Approximate values from a learned model for real and hypothetical materials (not first-principles results).

Within ML-r2SCAN, F6 I1 Rb1 (R-3, #148) is found to have a c-axis hole mass mh,c of 11 mₑ.
Ag5 K3 (I4/mcm, #140) was studied in ML-r2SCAN, where its absorptive part ε2 of the complex permittivity for 633 nm light equals 10.